Machine-learning estimates for known or invented materials (not simulated directly).

Calculations on Na3GaCr2S6 (sodium gallium chromium sulfide) (C2/m) with ML-r2SCAN meta-GGA yield a bulk modulus of 62 GPa. With ML-r2SCAN meta-GGA, we obtain for a stack with a mixed oxide of niobium (75%) and boron (25%) between amorphous SiO2 and amorphous HfO2 (remark: a learned potential made the glass; this method failed a lab check; the HfO2 is largely crystalline) a threshold shift of -0.222 V. Calculations on the Ba-La-Zn compound BaLaZn10 (P6/mmm) with ML-r2SCAN meta-GGA yield a bulk modulus of 66 GPa. Calculations on zirconium(IV) nitride (Zr3N4) (P42/m) with ML-r2SCAN meta-GGA yield a bulk modulus of 202 GPa.